Surrogate-model predictions

film of Ag₂F (011̄1) [P3̄m1] on BaF₂ (110) [Fm3̄m]
functional: ML-predicted r2SCAN+rVV10
remark: this method failed a lab check: work of separation
work per unit area to separate the interface into two free surfaces: 0.6 J m-2

film of Bi₂Ir₂O₇ (100) [Fd3̄m] on TmN (100) [Fm3̄m]
functional: ML-predicted r2SCAN+rVV10
remark: this method failed a lab check: work of separation
work per unit area to separate the interface into two free surfaces: 1.5 J m-2

I4/mmm Pt2Si(100) on Cmcm YGe(001)
functional: ML-predicted r2SCAN+rVV10
work per unit area to separate the interface into two free surfaces: 2.6 J m-2